# Approximate values from a learned model for known or invented materials

crystal, symmetry, functional, reflectance at 633 nm [%]
gadolinium palladium silicide (GdPd2Si2), "I4/mmm, #139", ML-DFT (r2SCAN), 58